Machine-learning estimates, not calculations

1. monoclinic HfO2 (P21/c), Lu on the Hf site paired with a N atom occupying an O site: ML-HSE06 fixed-charge binding energy (q = +2) 1 eV
2. 3C-SiC, Au_Si-Ga_Si pair: ML-HSE06 complex binding energy for total charge 0 0.41 eV
3. wurtzite AlN, one C atom in place of a host Al atom paired with the Sb-on-Al substitution at nearest-neighbour distance: ML-HSE06 stabilization energy of the pair in C_Al(-3) + Sb_Al(0) → C_Al–Sb_Al(-3) 2.15 eV
4. α-Al2O3, nearest-neighbor pair of a missing O atom and Br on the O site: ML-HSE06 binding energy (positive if they attract) (between neutral defects) 1.82 eV